However they are worded, all statements below give machine-learned estimates of the named method's results, not calculations or measurements. Some random noise has been added.

The ML-HSE06 result for the neutral complex binding energy of the Sr-on-Ti substitution and Sb occupying one Ti site side by side in anatase TiO2 is about 3.3 eV.
If ML-HSE06 is used for an extra Pd atom between lattice sites and Cu occupying one C site on neighbouring sites in C (Fd-3m), the resulting pair dissociation energy (energy needed to split the neutral pair into isolated neutral defects) is 5.5 eV.
For the impurity-modified work of separation of the Ru(0001)-on-fluorite-type CaF2(111) interface carrying a sheet density of 1.0e15 Cr atoms per cm² (remark: this method failed a lab check: a work of adhesion's change between two substrates), ML-r2SCAN+rVV10 yields 0.9 J/m2.
The ML-r2SCAN number for the minimum segregation energy (interface minus semiconductor interior, at the most favourable site) of Bi substituting for Si sitting between the amorphous Sc0.6La0.4O1.5 film and the Si(001) surface (remark: an idealized interface; a learned potential made the glass) is about -0.61 eV.
The ML-r2SCAN+rVV10 result for the work of adhesion (energy per area to part the interface into relaxed surfaces, leaving the impurity where the energy is lower) of the Ni(001)/delafossite-type PtCoO2(01-12) junction incorporating 9.4e14 atoms/cm² of Cl (remark: this method has passed no lab check, and failed one on pairs that react) is 0.7 J/m².
In the case of Se substituting for Si at the plane of contact between Mg (hcp) and SiGe(110) (remark: an idealized interface), the best-site segregation energy (interface minus semiconductor interior) from ML-r2SCAN is -1.8 eV.
Note that the ML-HSE06 defect-pair binding energy (all species neutral, positive for attraction) for one N atom adsorbed on the sheet next to one Te atom in place of a host Se atom in monolayer MoSe2 is about 0.80 eV.
Going by ML-HSE06, the complex binding energy (sum of the two neutral formation energies minus that of the neutral pair) for interstitial F immediately neighbouring the Br-on-As substitution in AlAs (F-43m) should be 2.9 eV.
Method: ML-HSE06; property: neutral binding energy (referenced to the two isolated neutral defects, positive if pairing is favoured); structure: the nearest-neighbour configuration of H at a site normally held by O and a single Br atom replacing O in rutile TiO2; value: 1.9 eV.
This section concerns the Ag interstitial and one Sn atom in place of a host Ge atom in adjacent positions in the Ge lattice, whose binding energy (cost of moving the two defects far apart, all species neutral) in ML-HSE06 is -0.11 eV.
In the case of S at a site normally held by Ge paired with Hf at a site normally held by Si at nearest-neighbour distance in SiGe, ordered as zinc blende (the real alloy is random) (remark: all defects neutral), the pair binding energy from ML-HSE06 is about 1.60 eV.
Our ML-r2SCAN estimate of the segregation energy (energy change on moving the dopant from inside the semiconductor to its most stable interface site) for the Nb interstitial in the interfacial region of Cr/SiGe(001) (remark: an idealized interface) is -2.4 eV.
Within ML-HSE06, the defect-pair binding energy (all species neutral, positive for attraction) for C substituting for P as a nearest neighbour of Br substituting for P in zinc-blende GaP comes to 2.5 eV.
According to ML-r2SCAN, the solute segregation energy (energy with the dopant at its preferred interface site less that with it in the semiconductor) for the Sn-on-Si substitution at the interface that Si(001) forms with Zr3In (remark: an idealized interface) equals -0.4 eV.
Note on a complex of S at an interstitial site and Fe occupying one Ge site at nearest-neighbour separation in Ge (Fd-3m): pairing energy (isolated neutral defects minus neutral pair, positive if bound) with ML-HSE06 is 1.2 eV.
Here the association energy (energy released on pairing, with all species neutral) for Sn on the Zn sublattice directly beside Mn substituting for Zn in zinc-blende ZnS is given by ML-HSE06 as 1.6 eV.
